Compound	Space group	Method	R(633 nm) [%]
Mn4AsS5	C2/m	ML-r2SCAN meta-GGA	40.6
Ti4Al4Ag2Sn8Pt	P-6	ML-r2SCAN meta-GGA	58.5
YNbPd4Sn2	R-3m	ML-r2SCAN meta-GGA	47.9
ThMn2Al4In4Rh2	I4/mmm	ML-r2SCAN meta-GGA	57.3
AlGa₃Ti₁₂	P4/mmm	ML-r2SCAN meta-GGA	56.5
IrLaP₂	R3̄m	ML-r2SCAN meta-GGA	47.5
Pd₁₀Sn₆Ag₃Sc₂Zr₂	Fmmm	ML-r2SCAN meta-GGA	54.8
Al2Ga6Fe3Co3	I4/mmm	ML-r2SCAN meta-GGA	52.5